Estimated by a model fitted to DFT

Crystal & Symmetry & System & Method & Result \\
\hline
alpha-quartz SiO2 & - & nearest-neighbour pair of interstitial O and the Na interstitial & ML-predicted HSE06 & neutral binding energy 4.86 eV \\
monoclinic HfO2 & - & Se on the O sublattice with La on the Hf sublattice as its nearest neighbour & estimated HSE06 & binding energy of the complex formed via La_Hf(-1) + Se_O(+2) → La_Hf–Se_O(+1) 1.01 eV \\
quartz-type GeO2 & - & Lu_Ge-N_O complex & ML-predicted HSE06 & defect-pair binding energy for Lu_Ge(0) + N_O(+2) → Lu_Ge–N_O(+2) 2.22 eV \\
2H-WSe2 & - & nearest-neighbor pair of Ta at a W site and a Re atom occupying a W site & surrogate HSE06 & complex binding energy with E_F at the valence band's top 0.37 eV \\
4H-SiC & - & B substituting for Si next to Lu at a Si site & ML-predicted HSE06 & binding energy (positive if they attract) (B_Si(-1) + Lu_Si(-1) → B_Si–Lu_Si(-2)) -0.17 eV \\
HfZrO4 & Pc & Si at a site normally held by Zr paired with the Cu_Hf substitutional defect at nearest-neighbour distance, an ordered alloy & ML-HSE06 & energy lowering upon pairing, Cu_Hf(+1) + Si_Zr(+1) → Cu_Hf–Si_Zr(+2) 0.69 eV \\
hexagonal La2O3 & - & nearest-neighbour configuration of a single Fe interstitial and Ge at a site normally held by La & ML-estimated HSE06 & binding energy evaluated at the conduction band's bottom 0.87 eV \\
cubic BN & - & single As atom replacing B in the first coordination shell of a single Be atom replacing B & ML-predicted HSE06 & binding energy, neutral complex from neutral partners 4.59 eV \\
beta-Ga2O3 & C2/m & molybdenum at a gallium site next to interstitial nickel & ML-HSE06 & neutral-state association energy 0.36 eV \\
α-Al2O3 & - & Cd_Al substitutional defect paired with the Al vacancy at nearest-neighbour distance & surrogate HSE06 & pair binding energy (Cd_Al(-1) + v_Al(0) → Cd_Al–v_Al(-1)) 0.53 eV \\
monoclinic ZrO2 & - & Ba on Zr's site next to Cl on O's site & ML-estimated HSE06 & fixed-charge binding energy for Ba_Zr(0) + Cl_O(+3) → Ba_Zr–Cl_O(+3) 1.27 eV \\
wurtzite AlN & - & Ag_Al substitution paired with a C_i interstitial & estimated HSE06 & binding energy for Ag_Al(-2) + C_i(0) → Ag_Al–C_i(-2) 0.85 eV \\
silicon & - & W on the Si sublattice next to a single Si interstitial & ML-estimated HSE06 & pair binding energy for a Fermi level at the conduction band's bottom 2.44 eV \\
fluorite CeO2 & - & Ag on Ce's site next to interstitial Ce & surrogate HSE06 & binding energy (positive if they attract) (Ag_Ce(0) + Ce_i(+3) → Ag_Ce–Ce_i(+3)) 1.11 eV \\
zinc-blende SiGe & F-43m & La on Ge's site next to Sn on Ge's site, an ordered alloy & ML-predicted HSE06 & binding energy when E_F lies at the conduction band's bottom 0.02 eV \\
rhombohedral perovskite LaAlO3 & - & C_O-Hf_Al pair & ML-predicted HSE06 & binding energy evaluated at the valence band's top -1.06 eV \\